Properties predicted by machine learning for known or invented materials:

With ML-r²SCAN, we obtain for Gd5Y3O12 (space group C2/m) a vibrational free energy (600 K) of -71 meV/atom. Calculations on BAsO3 (space group P21/m) with ML-r²SCAN yield a vibrational free energy (600 K) of -2 meV/atom. Calculations on Zr6Ni23 (space group Fm-3m) with ML-r²SCAN yield a vibrational free energy (600 K) of -127 meV/atom. Calculations on FeSi4As4 (space group P1) with ML-r²SCAN yield a vibrational free energy (600 K) of -85 meV/atom. With ML-r²SCAN, we obtain for CuTaO3F (space group P-1) a vibrational free energy (600 K) of -56 meV/atom. With ML-r²SCAN, we obtain for CaH2 (space group P42/mnm) a vibrational free energy (600 K) of 40 meV/atom. Calculations on Co6Zn5 (space group C2/c) with ML-r²SCAN yield a vibrational free energy (600 K) of -143 meV/atom. With ML-r²SCAN, we obtain for Ca3Nd4O9 (space group R3) a vibrational free energy (600 K) of -92 meV/atom. Calculations on Zn35FeO36 (space group P3m1) with ML-r²SCAN yield a vibrational free energy (600 K) of -69 meV/atom. With ML-r²SCAN, we obtain for La3Ti2N6 (space group I4/mmm) a vibrational free energy (600 K) of -70 meV/atom. Calculations on ScNbC2 (space group R-3m) with ML-r²SCAN yield a vibrational free energy (600 K) of -19 meV/atom. With ML-r²SCAN, we obtain for Na4PbO4 (space group Cmcm) a vibrational free energy (600 K) of -97 meV/atom. Calculations on SrPtGeO5 (space group C2/c) with ML-r²SCAN yield a vibrational free energy (600 K) of -46 meV/atom. With ML-r²SCAN, we obtain for Ag4HgSi2S7 (space group Cc) a vibrational free energy (600 K) of -170 meV/atom. With ML-r2SCAN+rVV10, we obtain for Ca2MgSb2 (space group Cmc21) a vibrational free energy (600 K) of -183 meV/atom. Calculations on AlGa3Fe4F24 (space group P21/c) with ML-r2SCAN+U yield a vibrational free energy (600 K) of -67 meV/atom. With ML-r²SCAN, we obtain for Ge3As4 (space group P-43m) a vibrational free energy (600 K) of -159 meV/atom. Calculations on CaSn2PtRh (space group C2/m) with ML-r²SCAN yield a vibrational free energy (600 K) of -196 meV/atom. With ML-r2SCAN+rVV10, we obtain for GeBi4Te6Se (space group Pm) a vibrational free energy (600 K) of -263 meV/atom. Calculations on K2Sr8Te9 (space group R-3m) with ML-r2SCAN+rVV10 yield a vibrational free energy (600 K) of -236 meV/atom. With ML-r2SCAN+rVV10, we obtain for CuCd2GaTe4 (space group I-42m) a vibrational free energy (600 K) of -223 meV/atom. With ML-r²SCAN, we obtain for Mn7Pd9 (space group I4/mmm) a vibrational free energy (600 K) of -160 meV/atom. Calculations on La10AlBTe8 (space group Cm) with ML-r²SCAN yield a vibrational free energy (600 K) of -220 meV/atom. Calculations on Mg9Ag3Sn10 (space group P31) with ML-r²SCAN yield a vibrational free energy (600 K) of -210 meV/atom.